Estimates, from a fitted model

For each compound: ML-estimated band gap [electron-volts]; ML-estimated enthalpy of formation [eV per atom]
manganese magnesium selenide Mn0.01Mg0.99Se | 4.43 -1.5
nickel praseodymium oxide Ni0.995Pr0.005O | 3.79 -1.3
ordered SrSe0.5S0.5 | 3.95 -2.4
cobalt chloride CoCl3 | 2.27 -0.9
rhombohedral silver rubidium aluminum oxide Ag0.7Rb0.3AlO2 [R-3m, rhombohedral] | 3.48 -2.4
cesium scandium telluride CsScTe2 | 1.78 -1.5
N0.9Co0.1 | 3.79 0.61
Tl2Zn2(SeO4)3 | 3.97 -1.1
orthorhombic ordered Cs0.5Li0.5Br [Cmcm, orthorhombic] | 6.77 -2.0
BaZrS0.7Se2.3 | 1.38 -1.9
potassium ytterbium tin sulfide KYbSnS4 | 1.88 -1.4
sodium lutetium selenide NaLu7Se11 | 2.05 -2.0
PRbS3 | 2.88 -0.8
lithium gallium aluminum oxide LiGa0.34Al0.66O2 | 6.62 -2.8
Rb2Ta0.06Nb0.94AgS4 | 2.61 -1.1
Mg3PO5F | 8.13 -3.2
Na2Te4TiZn | 0.86 -0.8
Si0.89Sn0.11 | 0.88 -0.01
barium ytterbium sulfide Ba6YbS8 | 2.35 -2.3
tin hafnium zirconium sulfide SnHf0.92Zr0.08S3 | 1.37 -1.3
zinc indium silver oxide Zn2InAgO4 | 2.32 -1.5
LiY(S2O5)2 | 4.73 -1.9
Fe2GeSe4 | 0.58 -0.38
CaPd(BrO3)4 | 2.27 -0.43
As2Cu6O13V3 | 1.74 -1.5
KCdP | 1.05 -0.48
Ba3DyRhO6 | 2.27 -2.8
Al0.2Ga1.8P3H11O13 | 6.75 -1.6
Ca3.5Dy0.5Bi3 intermetallic | 0.34 -1.0
yttrium cadmium phosphide YCd3P3 | 1.08 -0.63
triclinic Cl4STe [P-1, triclinic] | 2.35 -0.40
MnTe0.92S0.08 | 1.69 -0.58